ML estimates for real and hypothetical materials

Calculations on LaPt2(111) [Fd-3m] with a Tc(0001) [P63/mmc] overlayer with ML-r2SCAN+rVV10 (remark: this method failed a lab check) yield a work of separation W_sep of 3.42 J/m².